Surrogate-model predictions

TiN (001)/PtCoO₂ (011̄2) interface by surrogate r2SCAN+rVV10 (remark: this method has passed no lab check, and failed one on pairs that react) -> work of separation 1.99 J/m²
Ta₂Ni (110) (I4/mcm) on Na₃As (101̄0) (P6₃/mmc) by surrogate r2SCAN+rVV10 (remark: this method failed a lab check: work of separation) -> work of separation 1.81 J/m²
TiSi (001) (Pnma) on NbGa₃ (101) (I4/mmm) by surrogate r2SCAN+rVV10 -> work of separation 3.01 J/m²
P63/mmc Ti2GaN(10-10) on I4/mmm TiAl3(001) by surrogate r2SCAN+rVV10 -> work of separation 2.06 J/m²
Sb (0001) (R3̄m) on XeF₃ (101̄) (P2₁/c) by surrogate r2SCAN+rVV10 (remark: this method failed a lab check: work of separation) -> work of separation 1.31 J/m²
BN (0001) (P6₃/mmc) on MgV₂O₆ (001) (C2/m) by surrogate r2SCAN+rVV10 -> work of separation 0.27 J/m²
Cu (111) (Fm3̄m) on Hf₂Si (101) (I4/mcm) by surrogate r2SCAN+rVV10 -> work of separation 3.19 J/m²
Os (101̄0) (P6₃/mmc) on PdHg (101) (P4/mmm) by surrogate r2SCAN+rVV10 -> work of separation 3.22 J/m²